Machine-learning estimates (not calculations).

ML-HSE06 hybrid DFT run on HgMnF4 in I41/a, (112) surface, from the bulk band edges finished: ionization potential = 7.83 eV
ML-r2SCAN meta-GGA run on Fe1 Ga1 O7 Zn4 in P6_3/mmc, (10-10)-oriented surface, from the bulk band edges finished: ionization potential = 5.91 eV
ML-r2SCAN meta-GGA run on RaBe(PO4)F in Cc, (001) surface, from the bulk band edges finished: ionization potential = 6.58 eV
ML-HSE06 hybrid DFT run on Be1 Mg2 O11 Ta6 in P3m1, (11-20)-oriented surface, from the bulk band edges finished: ionization potential = 4.07 eV
ML-r2SCAN meta-GGA run on zirconium(IV) nitride in Pnma, (100)-oriented surface, from the bulk band edges finished: ionization potential = 5.22 eV
ML-HSE06 hybrid DFT run on Co3 O14 V4 Zn1 in Cm, (010)-oriented surface, from the bulk band edges finished: ionization potential = 7.60 eV
ML-r2SCAN+rVV10 run on Ba1 Cd2 Te3 in Cmc2_1, (010)-oriented surface, from the bulk band edges finished: ionization potential = 5.23 eV
ML-r2SCAN meta-GGA run on PtAuTeO6 in C2/c, (15-2) surface, from the bulk band edges finished: ionization potential = 6.61 eV
ML-r2SCAN meta-GGA run on Ca2 Cu1 O8 P2 in C2/m, (10-1)-oriented surface, from the bulk band edges finished: ionization potential = 6.81 eV
ML-HSE06 hybrid DFT run on Ca2 Mo1 O4 in Pbca, (001)-oriented surface, from the bulk band edges finished: ionization potential = 2.91 eV
ML-HSE06 hybrid DFT run on Ba3 H4 S5 in P-3m1, (0001)-oriented surface, from the bulk band edges finished: ionization potential = 5.26 eV
ML-r2SCAN meta-GGA run on ScAlV2O8 in C2/m, (10-1) surface, from the bulk band edges finished: ionization potential = 8.40 eV
ML-HSE06 hybrid DFT run on O8 Rb2 Se2 Sn1 in R-3m, (01-12)-oriented surface, from the bulk band edges finished: ionization potential = 6.62 eV
ML-HSE06 hybrid DFT run on Ba1 Be2 F8 Mn1 in C2/m, (010)-oriented surface, from the bulk band edges finished: ionization potential = 7.52 eV
ML-r2SCAN+U run on Ba3 Mo2 O9 Pt1 in R-3m, (10-11)-oriented surface, from the bulk band edges finished: ionization potential = 3.74 eV
ML-HSE06 hybrid DFT run on SrCaZr3O8 in C2/m, (100) surface, from the bulk band edges finished: ionization potential = 5.26 eV
ML-r2SCAN meta-GGA run on AlTiTaN4 in P4122, (100) surface, from the bulk band edges finished: ionization potential = 5.42 eV
ML-r2SCAN meta-GGA run on Bi2 O5 S1 in C2/m, (110)-oriented surface, from the bulk band edges finished: ionization potential = 5.55 eV
ML-HSE06 hybrid DFT run on Gd2 Ge1 O5 in P2_1/c, (102)-oriented surface, from the bulk band edges finished: ionization potential = 7.46 eV
ML-HSE06 hybrid DFT run on F6 Fe1 K1 in R-3, (10-14)-oriented surface, from the bulk band edges finished: ionization potential = 10.96 eV
ML-r2SCAN meta-GGA run on Ca2 Cu2 Se5 Th1 in C2/m, (311)-oriented surface, from the bulk band edges finished: ionization potential = 4.91 eV
ML-HSE06 hybrid DFT run on Ba8Sn5Pb12S25 in I4/mmm, (112) surface, from the bulk band edges finished: ionization potential = 3.93 eV
ML-HSE06 hybrid DFT run on Ba2GeS4 in Pm, (121) surface, from the bulk band edges finished: ionization potential = 5.89 eV
ML-r2SCAN+U run on Ba1 F14 Ni2 Sn2 W1 in C2/m, (100)-oriented surface, from the bulk band edges finished: ionization potential = 5.68 eV